Estimates, from a fitted model

For each compound: ML-estimated bulk modulus K [GPa]; ML-estimated linear thermal expansion coefficient [10⁻⁶ K⁻¹]; ML-estimated Debye temperature [K]
Yb(FeGe3)4, 110 14.5 362
strontium lithium fluoride (SrLiF3), 79 26.3 470
thulium indium gallium oxide (TmIn0.08Ga0.92O3), 180 8.3 474
Ba(ClO3)2 (barium chlorate), 27 37.4 234
calcium copper fluoride (CaCu2F6), 63 13.3 390
La2AlAu9, 110 14.6 164
barium cerium tantalum nitride (Ba2CeTa2N6), 120 9.3 344
MnGeIr, 150 10.2 285